Estimates from a network trained on simulations

Compound & Space group & Method & Formation energy [eV per atom] \\
\hline
Ca$_{4}$F$_{4}$Na$_{8}$O$_{16}$PV$_{3}$ & #14 & ML-DFT (r2SCAN) & -2.86 \\
BiC$_{8}$P$_{7}$Ti$_{16}$ & #187 & ML-DFT (r2SCAN) & -1.05 \\